* WSeS in P-6m2, S-on-W antisite: ML-DFT-HSE06 (remark: further charges may be stable) (0/1-) charge transition level above the VBM 1.04 eV
* Ca2AcTaO6 in P21/c, Ac-on-Ta antisite: ML-r²SCAN with HSE06 band edges (remark: further charges may be stable) (0/1-) charge transition level above the VBM 1.17 eV
* Mg3Sn2O7 in Cmc21, Sn-on-Mg antisite: ML-r²SCAN with HSE06 band edges (remark: further charges may be stable) (0/1-) charge transition level above the VBM 4.26 eV
* Li2Al2SeS3 in C2, S-on-Al antisite: ML-r²SCAN with HSE06 band edges (remark: further charges may be stable) (0/1-) charge transition level above the VBM 2.04 eV